A fitted model's guesses for known or invented materials

With ML-r2SCAN+rVV10, we obtain for AuSb3O6 (space group P2_1/c) an incompressibility of 36.0 GPa.